A fitted model's guesses (not simulated directly):

Within ML-r2SCAN+rVV10, Cu3ZrTeI5 (Cm) is found to have an estimated band-gap energy of 1.0 eV. Within ML-r2SCAN with HSE06 band edges, the TaMoN/β-Ga2O3(-201) interface (remark: this method failed a lab check) is found to have an n-type SBH of -0.1 eV. the interface of PbSnO3 with Pb0.5Sr0.5TiO3 grown on LaScO3(001) was studied in an ML model of a dielectric-dependent hybrid+SOC (remark: this method failed a lab check), where its electron barrier from PbSnO3 into Sr0.5Pb0.5TiO3 equals -0.1 eV. the Sr-Mo-Ta compound SrMo4Ta12 (Im-3, no. 204) was studied in ML-r²SCAN, where its estimated band-gap energy equals 0.0 eV. Within ML-r²SCAN, the (110) surface of NiTe2 (Pa-3) is found to have a vacuum work function of 4.9 eV. Within ML-r2SCAN+rVV10, Mo3Bi (P4/nmm) is found to have a shear modulus of 39 GPa. Mo7AcO12 (molybdenum actinium oxide) (C2/c, no. 15) was studied in ML-r²SCAN, where its electron effective mass equals 5 mₑ. Within ML-HSE06, LuMgMo3ClO11 (P-1, no. 2) is found to have a high-frequency dielectric constant of 3.4. Within ML-r²SCAN, In2AlAsSe3 (Cm, no. 8) is found to have an estimated band-gap energy of 0.8 eV. Interstitial Sr diffusion in Sr5Sb3F (I4/mcm, no. 140) (ion charge: 2, path: the easiest) was studied in ML-r2SCAN+rVV10 on a learned potential's paths, where its E_mig equals 0.2 eV. Within ML-r²SCAN, the (001) facet of Y2MnCuO6 (yttrium manganese copper oxide) (P21/c, no. 14) is found to have an ionization potential (IP) of 5.0 eV. chalcopyrite-type BeSiP2 was studied in ML-r²SCAN, where its estimated band-gap energy equals 1.5 eV.